Properties predicted by machine learning for known or invented materials.

crystal	symmetry	theory	shear modulus μ [GPa]
orthorhombic ZrScAs2Te2	Imm2	ML-r2SCAN	43.7
Ga3Co5GeB	Cmce	ML-r2SCAN	82
Zn5V2S10	P21/c	ML-r²SCAN+U	16.0
Ti4ZnB4Mo3Pt2	P4/nmm	ML-r2SCAN	125
hexagonal Hf4BeB7	P-6m2	ML-r2SCAN	239
tetragonal Co2Be5Cu	P4/mmm	ML-r2SCAN	113
C16H16N6O8	I4/mcm	ML-r²SCAN+rVV10	8.2
rhombohedral YScP2	R-3m	ML-r2SCAN	66
F3InBi2	Cmcm	ML-r²SCAN+rVV10	12.2
SnTe6PtRh2	P-31m	ML-r²SCAN+rVV10	28.8
tetragonal Re2O3Cl7	P-4m2	ML-r²SCAN+rVV10	7.4
La3BiS2	P-3m1	ML-r²SCAN+rVV10	38.2
triclinic Ni3MnN4	P1	ML-r2SCAN	64
cubic InP2	Pa-3	ML-r2SCAN	37.9
YbSe2	I4/mcm	ML-PBEsol	30.5
orthorhombic NdRu2B2	Fddd	ML-r2SCAN	58
tetragonal ZrMo6Sn	P4/mmm	ML-r2SCAN	96
tetragonal Sr4Zr8Cu3Ge3	P4/m	ML-r2SCAN	31.6
monoclinic Y3Co2Pd4	C2/m	ML-r2SCAN	33.9
hexagonal TiNb3Sn2B6	P-6m2	ML-r2SCAN	112
LiGa(PO4)(OH)	P-1	ML-r²SCAN+U	63
rhombohedral Sr10Ca3Hg3Te16	R-3m	ML-r²SCAN+rVV10	18.6
orthorhombic Mg10Sc2Ni12N3	Cmcm	ML-r2SCAN	56
triclinic BaSiB2Se6	P1	ML-r2SCAN	26.3